{"formula": "I2O5", "sg": "#14", "xc": "ML-r2SCAN+rVV10", "remark": "without LO-TO splitting", "ω_max(Γ) [cm⁻¹]": 848}
{"formula": "AgNbSiS4", "sg": "#10", "xc": "ML-r2SCAN+rVV10", "remark": "without LO-TO splitting", "ω_max(Γ) [cm⁻¹]": 528}
{"formula": "In8SnGe3Se18", "sg": "Pnma", "xc": "ML-DFT-r2SCAN", "remark": "without LO-TO splitting", "ω_max(Γ) [cm⁻¹]": 259}
{"formula": "NaAgFe2S4", "sg": "#7", "xc": "ML-DFT-r2SCAN", "remark": "without LO-TO splitting", "ω_max(Γ) [cm⁻¹]": 375}
{"formula": "SrMg4TiGe9O25", "sg": "Pc", "xc": "ML-DFT-r2SCAN", "remark": "without LO-TO splitting", "ω_max(Γ) [cm⁻¹]": 883}
{"formula": "Po7Ru8SeBr48", "sg": "Pbcn", "xc": "ML-r2SCAN+rVV10", "remark": "without LO-TO splitting", "ω_max(Γ) [cm⁻¹]": 275}
{"formula": "MgFe4O5", "sg": "#158", "xc": "ML-r2SCAN+U", "remark": "without LO-TO splitting", "ω_max(Γ) [cm⁻¹]": 588}
{"formula": "Mg2BN2I", "sg": "Cmm2", "xc": "ML-DFT-r2SCAN", "remark": "without LO-TO splitting", "ω_max(Γ) [cm⁻¹]": 1757}
{"formula": "SrFeRuO6", "sg": "P312", "xc": "ML-r2SCAN+U", "remark": "without LO-TO splitting", "ω_max(Γ) [cm⁻¹]": 694}
{"formula": "Li2RhF6", "sg": "C2/c", "xc": "ML-DFT-r2SCAN", "remark": "without LO-TO splitting", "ω_max(Γ) [cm⁻¹]": 649}
{"formula": "Li3Sc3HfSe8", "sg": "#166", "xc": "ML-DFT-r2SCAN", "remark": "without LO-TO splitting", "ω_max(Γ) [cm⁻¹]": 310}
{"formula": "Ce8Mn7CrSe24", "sg": "C2", "xc": "ML-r2SCAN+rVV10", "remark": "without LO-TO splitting", "ω_max(Γ) [cm⁻¹]": 245}
{"formula": "BiCrTiO5", "sg": "#55", "xc": "ML-r2SCAN+U", "remark": "without LO-TO splitting", "ω_max(Γ) [cm⁻¹]": 806}
{"formula": "Gd2Si4O11", "sg": "#15", "xc": "ML-DFT-r2SCAN", "remark": "without LO-TO splitting", "ω_max(Γ) [cm⁻¹]": 1144}
{"formula": "YAgSe2O8", "sg": "I-4m2", "xc": "ML-DFT-r2SCAN", "remark": "without LO-TO splitting", "ω_max(Γ) [cm⁻¹]": 921}
{"formula": "YScBrClF12", "sg": "#8", "xc": "ML-r2SCAN+rVV10", "remark": "without LO-TO splitting", "ω_max(Γ) [cm⁻¹]": 729}
{"formula": "MnSeO4", "sg": "Cmcm", "xc": "ML-r2SCAN+U", "remark": "without LO-TO splitting", "ω_max(Γ) [cm⁻¹]": 926}
{"formula": "SrNbSe4S", "sg": "#71", "xc": "ML-r2SCAN+rVV10", "remark": "without LO-TO splitting", "ω_max(Γ) [cm⁻¹]": 392}
{"formula": "GeTi2", "sg": "#227", "xc": "ML-DFT-r2SCAN", "remark": "without LO-TO splitting", "ω_max(Γ) [cm⁻¹]": 327}
{"formula": "K2La2O(BO3)2", "sg": "#150", "xc": "ML-r2SCAN+U", "remark": "without LO-TO splitting", "ω_max(Γ) [cm⁻¹]": 1260}
{"formula": "Mg2Zn2TeSe2S", "sg": "R3", "xc": "ML-DFT-r2SCAN", "remark": "without LO-TO splitting", "ω_max(Γ) [cm⁻¹]": 327}
{"formula": "Na2Lu2Al4Cu2TeO15", "sg": "#2", "xc": "ML-DFT-r2SCAN", "remark": "without LO-TO splitting", "ω_max(Γ) [cm⁻¹]": 796}
{"formula": "Sr6MnN5", "sg": "#193", "xc": "ML-DFT-r2SCAN", "remark": "without LO-TO splitting", "ω_max(Γ) [cm⁻¹]": 718}
{"formula": "NiTaO3", "sg": "#148", "xc": "ML-r2SCAN+U", "remark": "without LO-TO splitting", "ω_max(Γ) [cm⁻¹]": 746}
{"formula": "Ca5P8", "sg": "#12", "xc": "ML-DFT-r2SCAN", "remark": "without LO-TO splitting", "ω_max(Γ) [cm⁻¹]": 464}
{"formula": "C14H19N3O3", "sg": "#2", "xc": "ML-DFT-r2SCAN", "remark": "without LO-TO splitting", "ω_max(Γ) [cm⁻¹]": 3204}
{"formula": "Ga2S3", "sg": "#2", "xc": "ML-r2SCANh", "remark": "without LO-TO splitting", "ω_max(Γ) [cm⁻¹]": 425}
{"formula": "Ag2CdSnS4", "sg": "Pmn21", "xc": "ML-DFT-r2SCAN", "remark": "without LO-TO splitting", "ω_max(Γ) [cm⁻¹]": 348}
{"formula": "Cs3LiSn2Te7", "sg": "Pnma", "xc": "ML-r2SCAN+rVV10", "remark": "without LO-TO splitting", "ω_max(Γ) [cm⁻¹]": 276}
{"formula": "AgC3O2N4H3", "sg": "#2", "xc": "ML-r2SCAN+rVV10", "remark": "without LO-TO splitting", "ω_max(Γ) [cm⁻¹]": 3407}
{"formula": "ordered Zn0.75Cd0.25Te2", "sg": "#148", "xc": "ML-HSEsol", "remark": "without LO-TO splitting", "ω_max(Γ) [cm⁻¹]": 192}
{"formula": "PbY2O2", "sg": "#139", "xc": "ML-DFT-r2SCAN", "remark": "without LO-TO splitting", "ω_max(Γ) [cm⁻¹]": 512}